Machine-learning estimates, not calculations

{"compound": "Pm-3m HfRu(111) on Im-3m Mo(100)", "method": "ML-estimated r²SCAN+rVV10", "W_sep [J/m2]": 4.91}
{"compound": "tetragonal SrO2 (001) with a fcc Ni (111) overlayer", "method": "ML-estimated r²SCAN+rVV10", "remark": "this method failed a lab check: work of separation", "W_sep [J/m2]": 3.15}
{"compound": "P-3m1 CaMg2N2(0001) on P4/nmm PbBrF(001)", "method": "ML-estimated r²SCAN+rVV10", "W_sep [J/m2]": 0.29}
{"compound": "orthorhombic Y3Ge5 (001) with a hexagonal MnAs (10-10) overlayer", "method": "ML-estimated r²SCAN+rVV10", "W_sep [J/m2]": 1.54}
{"compound": "Pd (001)/berlinite-type AlPO4 (10−12) interface", "method": "ML-estimated r²SCAN+rVV10", "remark": "this method failed a lab check: a work of adhesion's change between two substrates", "W_sep [J/m2]": 0.8}
{"compound": "monoclinic Ir4Si5 (100) with a rhombohedral Pt3Te4 (0001) overlayer", "method": "ML-estimated r²SCAN+rVV10", "W_sep [J/m2]": 1}
{"compound": "tetragonal NbTe4 (110) with a rock-salt NdTe (100) overlayer", "method": "ML-estimated r²SCAN+rVV10", "W_sep [J/m2]": 0.88}
{"compound": "hexagonal PdTe (10-10) with a tetragonal TaAs (001) overlayer", "method": "ML-estimated r²SCAN+rVV10", "W_sep [J/m2]": 2.81}
{"compound": "Cmcm NiB(110) on I4/m Hf5Te4(110)", "method": "ML-estimated r²SCAN+rVV10", "W_sep [J/m2]": 2.14}
{"compound": "Ga (010)/zircon-type ZrSiO4 (101) interface", "method": "ML-estimated r²SCAN+rVV10", "remark": "this method failed a lab check: a work of adhesion's change between two substrates", "W_sep [J/m2]": 1.15}
{"compound": "C15 YNi2 (111) with a hexagonal Tc (10-10) overlayer", "method": "ML-estimated r²SCAN+rVV10", "W_sep [J/m2]": 3.89}
{"compound": "Sr (001)/K2NiF4-type Sr2TiO4 (001) interface", "method": "ML-estimated r²SCAN+rVV10", "remark": "this method failed a lab check: a work of adhesion's change between two substrates", "W_sep [J/m2]": 0.57}
{"compound": "cubic ZrC (100) with a cubic ScAl3 (100) overlayer", "method": "ML-estimated r²SCAN+rVV10", "W_sep [J/m2]": 2.44}
{"compound": "Im-3m Ir3Ge7(100) on P-6m2 WN(10-10)", "method": "ML-estimated r²SCAN+rVV10", "W_sep [J/m2]": 1.42}
{"compound": "hexagonal Co (10-10) with an orthorhombic ScSi (001) overlayer", "method": "ML-estimated r²SCAN+rVV10", "W_sep [J/m2]": 3.16}
{"compound": "P6/mmm ThNi2(10-10) on Fm-3m Cs2PbCl6(110)", "method": "ML-estimated r²SCAN+rVV10", "remark": "this method failed a lab check: work of separation", "W_sep [J/m2]": 1.75}
{"compound": "tetragonal BaO2 (001) with a cubic LaN (100) overlayer", "method": "ML-estimated r²SCAN+rVV10", "W_sep [J/m2]": 1.57}
{"compound": "cubic RuAl (110) with a cubic SrMg (111) overlayer", "method": "ML-estimated r²SCAN+rVV10", "W_sep [J/m2]": 2.4}
{"compound": "trigonal Ag2F (01-11) with a cubic PtSn2 (111) overlayer", "method": "ML-estimated r²SCAN+rVV10", "W_sep [J/m2]": 1.15}
{"compound": "rhombohedral GaF3 (10-14) with a tetragonal Mo3B2 (201) overlayer", "method": "ML-estimated r²SCAN+rVV10", "remark": "this method failed a lab check: work of separation", "W_sep [J/m2]": 1.52}
{"compound": "trigonal SrSb2O6 (10-11) with an orthorhombic Ru2Si (010) overlayer", "method": "ML-estimated r²SCAN+rVV10", "remark": "this method failed a lab check: work of separation", "W_sep [J/m2]": 1.76}
{"compound": "monoclinic ZrSe3 (001) with a hexagonal Ru (10-11) overlayer", "method": "ML-estimated r²SCAN+rVV10", "remark": "this method failed a lab check: work of separation", "W_sep [J/m2]": 2.11}
{"compound": "orthorhombic BaSi2O5 (100) with a trigonal AgScSe2 (10-12) overlayer", "method": "ML-estimated r²SCAN+rVV10", "W_sep [J/m2]": 0.56}
{"compound": "Fm-3m La(110) on Pm-3m TiRu(110)", "method": "ML-estimated r²SCAN+rVV10", "W_sep [J/m2]": 2.86}
{"compound": "monoclinic HfSe3 (101) with a tetragonal ZrS (001) overlayer", "method": "ML-estimated r²SCAN+rVV10", "remark": "this method failed a lab check: work of separation", "W_sep [J/m2]": 0.47}
{"compound": "Tl (0001)/scheelite-type PbWO4 (101) interface", "method": "ML-estimated r²SCAN+rVV10", "remark": "this method failed a lab check: a work of adhesion's change between two substrates", "W_sep [J/m2]": 0.45}
{"compound": "hexagonal K3Bi (0001) with an orthorhombic ZrGeTe4 (010) overlayer", "method": "ML-estimated r²SCAN+rVV10", "W_sep [J/m2]": 0.53}
{"compound": "hexagonal VP (10-10) with a tetragonal Ti5Si4 (101) overlayer", "method": "ML-estimated r²SCAN+rVV10", "W_sep [J/m2]": 3.12}
{"compound": "hexagonal Hf5Si3 (0001) with a rock-salt InTe (111) overlayer", "method": "ML-estimated r²SCAN+rVV10", "W_sep [J/m2]": 3.05}
{"compound": "tetragonal Sr3SiO5 (110) with a C15 YPt2 (111) overlayer", "method": "ML-estimated r²SCAN+rVV10", "remark": "this method failed a lab check: work of separation", "W_sep [J/m2]": 2}
{"compound": "cubic MgAl2O4 (110) with a hexagonal LaCu2 (10-11) overlayer", "method": "ML-estimated r²SCAN+rVV10", "remark": "this method failed a lab check: work of separation", "W_sep [J/m2]": 1.35}
{"compound": "cubic ScAl3 (110) with an antiperovskite Ti3InN (100) overlayer", "method": "ML-estimated r²SCAN+rVV10", "W_sep [J/m2]": 2.95}